README: all listed values are machine-learned estimates of what the stated method would give and should not be cited as calculations or measurements. Some random noise has been added.

The predicted trap binding energy (last interstitial only, all species neutral, positive if trapped) for interstitial Mn added to the Te2V cluster in diamond-cubic germanium (Fd-3m, No. 227), using estimated HSE06, is 2.7 eV.
Checked the estimated HSE06 binding energy (positive if they attract) (between neutral defects) for H in an interstitial position neighboring H in an interstitial position (H(i)–H(i)) in rutile stannic oxide and got about 1.4 eV.
The estimated HSE06 functional places the pair binding energy for neutral pair from neutral constituents (positive = bound) for a Zr interstitial neighboring a substitutional Hf atom in Ge at about 1.5 eV.
The entry for an interface holding 5.6 Ti atoms per square nanometre between Os(0001) and Fe2P-type Pd2Si(11-21) (remark: not checked against measurements) records the estimated r²SCAN work of separation after relaxation as 3.3 J/m2.
Modelling a Si–Mo defect pair (Si_Al–Moᵢ) in θ-Al₂O₃ (C2/m, monoclinic) with estimated HSE06, one finds that the binding energy of the complex (neutral defects, positive = bound) is 0.5 eV.
In estimated HSE06, the E<sub>b</sub> (positive means attraction) for neutral defects associated with Cr<sub>Si</sub>–In<sub>Si</sub> in zinc-blende Si<sub>0.5</sub>Ge<sub>0.5</sub> (ordered alloy structure) is 0.7 eV.
With exchange and correlation described by estimated HSE06, the association energy (neutral pair from neutral constituents, energy released on pairing) for a complex of a Cl dopant on an O site and a Ru dopant on an Al site in rhombohedral LAO is about 1.1 eV.
The estimated HSE06 prediction for the binding energy (neutral pair from neutral constituents, energy released on pairing) of Ge on Ga's site next to Te on O's site in InGaZnO4 (P2/m, an ordered alloy) is -0.5 eV.
For a system consisting of NiAl(110) on α-MoB-type WB(110) with Mn at an areal density of 8.9 nm^-2 where the two meet (remark: not checked against measurements), the estimated r²SCAN separation energy per unit area (after relaxation, impurity kept on the side that minimizes the energy) is about 3.6 J/m2.
With the estimated r²SCAN functional, the energy of segregation (dopant at the optimal interface site minus dopant in the semiconductor) for an interstitial Au atom at the interface of Al0.9Mg0.1O1.45 on SiGe(100) (remark: an idealized interface; a learned potential made the glass) works out to -1.6 eV.
Evaluating the binding energy (positive if they attract) (between neutral defects) for Mn on Ga's site next to interstitial Zn in zinc-blende GaSb (F-43m) with estimated HSE06 gives about 1.75 eV.
The interfacial segregation energy that estimated r²SCAN assigns to the PdSi/Si(110) heterointerface hosting one Te atom in place of a host Si atom (remark: an idealized interface) is -2.3 eV.
This section concerns the Ti-Se pair (Tiᵢ–Se_O) in HZO (Pc, atomically ordered alloy), whose pairing energy for neutral defects (positive means attraction) in estimated HSE06 is 0.53 eV.
The estimated r2SCAN+rVV10 prediction for the impurity-modified work of separation of the V(110)/lithium niobate-type LiTaO3(10-10) interface after the addition of Cr at 6.4 atoms per nm² (remark: this method failed a lab check: a work of adhesion's change between two substrates) is about 1.87 J/m2.
With estimated HSE06, the binding energy (energy released on pairing) for neutral defects for the complex formed by tantalum at an interstitial site and chromium at an interstitial site in Ge is 1.5 eV.
